rubidium barium niobium oxide (RbBa2Nb3O10) shows an ML-estimated highest optical mode frequency of around 860 wavenumbers.
Al3Bi4NdO12 shows an ML-estimated highest optical mode frequency of around 850 wavenumbers.
Co2Cr3H2O12 shows an ML-estimated highest optical mode frequency of around 1500 wavenumbers.
KBF6 shows an ML-estimated highest optical mode frequency of around 980 wavenumbers.